Estimated by a model fitted to DFT

hexagonal TaS2(0001) on top of cubic NdMg2(111) | ML-estimated r2SCAN+rVV10 | ideal work of separation 2.44 J m-2
cubic MgAg(111) on top of cubic GaAs(110) | ML-estimated r2SCAN+rVV10 (remark: this method failed a lab check: work of separation) | ideal work of separation 1.23 J m-2
cubic YIr2(111) on top of rhombohedral HgIn(01-12) | ML-estimated r2SCAN+rVV10 | ideal work of separation 2.85 J m-2
orthorhombic ScSi(010) on top of cubic HgPo(100) | ML-estimated r2SCAN+rVV10 | ideal work of separation 1.66 J m-2
cubic HoHg(100) on top of tetragonal Zr3GeO8(001) | ML-estimated r2SCAN+rVV10 (remark: this method failed a lab check: work of separation) | ideal work of separation 3.62 J m-2
tetragonal TaAs(101) on top of orthorhombic IrGe(001) | ML-estimated r2SCAN+rVV10 | ideal work of separation 2.69 J m-2
orthorhombic CaNb2O4(100) on top of tetragonal AgAlSe2(101) | ML-estimated r2SCAN+rVV10 | ideal work of separation 1 J m-2
SiO2(101) (α-cristobalite structure)/Li(110) interface | ML-estimated r2SCAN+rVV10 (remark: this method failed a lab check: a work of adhesion's change between two substrates) | ideal work of separation 0.42 J m-2